Machine-learning estimates, not calculations

ML-HSE gives C_O–Na_i in monoclinic hafnium dioxide (space group P2_1/c, monoclinic) a pair binding energy (isolated defects minus complex) for EF = Ev + Eg/2 of 0.39 eV.

surrogate HSE predicts that C_Zr–In_Zr in monoclinic zirconium oxide (space group P2_1/c, monoclinic) has a pair binding energy (isolated defects minus complex) for (C_Zr-In_Zr)′′′′′ formed from C_Zr′′′′ + In_Zr′ of -0.3 eV.

ML-predicted HSE gives Pd_Si–Sb_C in 4H-carborundum (remark: shallow levels aren't counted) an acceptor ionization energy (0/−) of 1.96 eV.

ML-predicted HSE gives Fe_Si–N_O in Si2N2O (disilicon dinitride oxide) (space group Cmc2_1, orthorhombic) a pair binding energy (isolated defects minus complex) for (Fe_Si-N_O)′′′ formed from Fe_Si′′ + N_O′ of -1.56 eV.

ML-predicted HSE predicts that Be_Ga–F_P in cubic gallium monophosphide (remark: shallow levels aren't counted) has a transition level ε(0/−) measured down from the CBM of 0.78 eV.

estimated HSE predicts that As_Ge–Cu_i in diamond-cubic germanium (space group Fd-3m, cubic) has a pair binding energy (isolated defects minus complex) for (As_Ge-Cu_i)^{×} formed from As_Ge^{•} + Cu_i^{•} + 2 e⁻ of 0.1 eV.

ML-HSE predicts that Be_B–Ti_B in h-boron nitride (remark: shallow levels aren't counted) has a transition level ε(−/2−) measured down from the CBM of 0.16 eV.

ML-predicted HSE gives Ag on Zn's site next to C on Se's site in zinc-blende ZnSe (space group F-43m) a pair binding energy (isolated defects minus complex) for n-type limit, EF = Ec of -0.86 eV.

ML-HSE gives K_i–Na_i in β-gallia a pair binding energy (isolated defects minus complex) for n-type limit, EF = Ec of -0.21 eV.

ML-HSE predicts that I_O–Mg_Ge in α-quartz germanium oxide has a pair binding energy (isolated defects minus complex) for (I_O-Mg_Ge)^{•} formed from I_O^{•} + Mg_Ge^{×} of 3.03 eV.

ML-predicted HSE predicts that Ga_P–V_In in zinc-blende indium monophosphide (remark: shallow levels aren't counted) has a transition level ε(2+/+) measured from the VBM of 0.28 eV.

surrogate HSE predicts that La_Mg–Cr_i in MgO (magnesium monoxide) (space group Fm-3m, cubic) (remark: shallow levels aren't counted) has a transition level ε(3+/2+) measured from the VBM of 2.63 eV.

ML-HSE gives Ta_Hf–Zn_Si in HfSiO4 (hafnium(IV) silicate) (space group I4_1/amd, tetragonal) a pair binding energy (isolated defects minus complex) for neutral pair from neutral constituents of 4.37 eV.

ML-estimated HSE gives Mg on Al's site next to Mg on Al's site in α-Al2O3 (space group R-3c) (remark: shallow levels aren't counted) a transition level ε(−/2−) measured from the VBM of 1.44 eV.

estimated HSE gives Na on Zn's site next to Na on Zn's site in wurtzite ZnO (space group P63mc) a pair binding energy (isolated defects minus complex) for n-type limit, EF = Ec of -0.56 eV.

surrogate HSE predicts that C_Hf–Li_i in ordered Hf0.5Zr0.5O2 (space group Pc, monoclinic) (an ordered alloy) has a pair binding energy (isolated defects minus complex) for (C_Hf-Li_i)^{•••} formed from C_Hf^{••} + Li_i^{•} of 0.95 eV.

ML-HSE gives B_Si–Hf_Si in quartz (silicon(IV) oxide) (space group P3_221, trigonal) a pair binding energy (isolated defects minus complex) for n-type limit, EF = Ec of 0.3 eV.

estimated HSE gives B on Al's site next to O on N's site in wurtzite AlN (space group P63mc) a pair binding energy (isolated defects minus complex) for (B_Al-O_N)′ formed from B_Al^{×} + O_N′ of 0.9 eV.

ML-HSE predicts that N_O–P_La in rhombohedral lanthanum aluminum oxide has a pair binding energy (isolated defects minus complex) for (N_O-P_La)^{•••••} formed from N_O^{•••} + P_La^{••} of 0.96 eV.

ML-estimated HSE predicts that Ca_Si–Sn_Si in beta-trisilicon tetranitride has a pair binding energy (isolated defects minus complex) for (Ca_Si-Sn_Si)′′ formed from Ca_Si′′ + Sn_Si^{×} of -0.06 eV.

ML-predicted HSE predicts that Pd_Si–Li_i in diamond cubic elemental silicon has a pair binding energy (isolated defects minus complex) for p-type limit, EF = Ev of -0.09 eV.

estimated HSE predicts that F_O–Zr_Ti in rutile titanium(IV) oxide has a pair binding energy (isolated defects minus complex) for (F_O-Zr_Ti)^{×} formed from F_O^{×} + Zr_Ti^{×} of -0.08 eV.

ML-HSE predicts that Mg on Ga's site next to Mo on Ga's site in zinc-blende GaAs (space group F-43m) (remark: shallow levels aren't counted) has an acceptor ionization energy (0/−) of 1.01 eV.

ML-estimated HSE gives Al_Sn–Si_Sn in cassiterite (tin(IV) oxide) (remark: shallow levels aren't counted) a donor ionization energy (+/0) of 2.26 eV.